formula & symmetry & functional & effective mass of electrons [m0] \\
\hline
Zn$_2$SiS$_4$ & I$\bar{4}$2m & ML-DFT (r2SCAN) & 0.35 \\
K$_3$BiCl$_6$ & P2$_1$/c & ML-r²SCAN+rVV10 & 2.18 \\
GeSeTe & C2 & ML-r²SCAN+rVV10 & 0.48 \\
Y$_4$N$_2$S$_3$ & C2/m & ML-DFT (r2SCAN) & 0.92 \\